formula; symmetry; system; theory; remark; result
TcAgO3 (11-20) surface; R-3c, #167; -; ML-r²SCAN; -; ΔE_CH3* (r2SCAN) 0.16 eV
C2/m Pt3Si(10-1) on F-43m TiCoSb(110); -; -; ML-r2SCAN+rVV10 with HSE06 band edges; this method failed a lab check; electron barrier height 0.59 eV
SiAlTaON glass (18.8 at.% Si, 15.7 at.% Al, 3.8 at.% Ta, 43.1 at.% O and 18.5 at.% N); -; -; an ML model of a learned potential; -; mass density 3.41 g/cm^3
AgTlSe; P213, #198; point defect Pm_Ag; ML-r2SCAN+rVV10 with HSE06 band edges; "further charges may be stable; 4f levels left out"; (+/0) defect level above the top of the valence band 0.94 eV
Pt2Zn5TlMg2La (100) surface; P2, #3; -; an ML model of the study of adsorption in HSE06 (starting from r2SCAN's structures); -; O adsorption energy (HSE06) -1.21 eV
Fddd TiGe2(111) on R-3m NaLuS2(10-14); -; -; ML-r2SCAN+rVV10 with HSE06 band edges; this method failed a lab check; electron barrier height 1.33 eV
Zn2SiO4; P21/c, #14; zinc vacancy (V_Zn) diffusion, ion charge: 2, path: the easiest; ML-r2SCAN on a learned potential's paths; -; migration energy barrier 0.79 eV
Np2BiTl3O9 (11-20) surface; P-3m1, #164; -; ML-r²SCAN; -; VBM depth below vacuum 5.49 eV